Learned estimates of DFT results for materials that may not exist (not first-principles results):

* rhombohedral Cr<sub>3</sub>GaZn<sub>2</sub>S<sub>8</sub> (R-3m, No. 166): ML-r2SCAN vibrational free energy (50 K) 45 meV/atom
* rhombohedral RhBiGd<sub>2</sub>Ba<sub>2</sub>O<sub>8</sub> (R3, No. 146), temperature: 300 K: ML-r2SCAN four phonon percent of heat carrying phonons scattering 12
* hexagonal Pd<sub>3</sub>AuIr<sub>2</sub>Zr<sub>3</sub> (P-62m, No. 189): ML-r2SCAN resistivity times mean free path 20 ×10⁻¹⁶ Ω m²
* hexagonal Al<sub>3</sub>RuSn<sub>3</sub>Ge<sub>2</sub> (P-62m, No. 189): ML-r2SCAN longitudinal sound speed 4.4 km/s
* triclinic C<sub>13</sub>H<sub>16</sub>N<sub>2</sub>O<sub>5</sub> (P-1, No. 2): ML-r2SCAN+rVV10 transverse sound speed 2.1 km/s
* tetragonal Hg<sub>2</sub>ZnNi<sub>6</sub>Ge<sub>3</sub>S<sub>12</sub> (I-4, No. 82): ML-r2SCAN volume 19 Å³ per atom
* hexagonal YTeF (P6<sub>3</sub>/mmc, No. 194): ML-r2SCAN distance to the next valence band 0.00 eV
* MgGa2GeP4 (Pmn21): ML-r2SCAN+rVV10 elastic constant (C11) 139 GPa
* tetragonal Sn<sub>2</sub>Y<sub>12</sub>As<sub>3</sub>PS<sub>4</sub> (I4/mmm, No. 139): ML-r2SCAN resistivity times mean free path along best axis 23 ×10⁻¹⁶ Ω m²
* BeGeAs2 (I-42d), Al on Be's site: ML-HSE06 (remark: further charges may be stable) transition level below conduction band (+1/0) 0.0 eV
* monoclinic Ca<sub>2</sub>Ra<sub>2</sub>IF<sub>7</sub> (P2<sub>1</sub>/m, No. 11): ML-r2SCAN + spin-orbit coupling valence spin splitting 0.0 meV
* CoPd3O4 (Pca21): ML-r2SCAN+U Young's modulus 122 GPa